amorphous PdBH (atomic ratio Pd:B:H = 27:58:15, mass density 2.009 g cm⁻³) by ML-r2SCAN+rVV10 (remark: a learned potential made the glass) → Young's modulus 137 GPa
Ge4As2Te7 (0001) [R-3m] grown on AlGaN2 (010) [Pmc2_1] [wurtzite (10-10)] by ML-r2SCAN+rVV10 (remark: this method failed a lab check) → work of separation 0.54 J/m²
(110)-oriented Hg2As3Cl surface [C2/c, #15] by ML-r²SCAN → surface energy 0.38 J/m2
TiGe7O16 [P-4, #81] by ML-r²SCAN → mean lattice thermal conductivity with one isotope of each element at 300 K by the Boltzmann equation in r2SCAN 5.0 W/(m K)